Estimates from a network trained on simulations for materials that may not exist (not simulated directly).

With ML-r²SCAN+rVV10, we obtain for C4H8B8Al2 (C2/c, monoclinic) a shear modulus of 9 GPa. Calculations on Rb2CuP (Pnma, orthorhombic) with ML-r²SCAN yield a shear modulus of 9 GPa. Calculations on Nd2GeTeS3 (P-3m1, trigonal) with ML-r²SCAN+rVV10 yield a shear modulus of 21 GPa. Calculations on AgFeTeF2 (P4/mmm, tetragonal) with ML-r²SCAN yield a shear modulus of 32 GPa. Calculations on Mg12Ir3Ru5 (P6/mmm, hexagonal) with ML-r²SCAN yield a shear modulus of 47 GPa. Calculations on Sr3Ga2O6 (R3c) with ML-r²SCAN+U yield a shear modulus of 36 GPa. Calculations on Sc3Zn8Al (R3m, rhombohedral) with ML-r²SCAN yield a shear modulus of 50 GPa. With ML-r²SCAN+U, we obtain for K2Sr6In3Co5O19 (Cmc2_1, orthorhombic) a shear modulus of 45 GPa.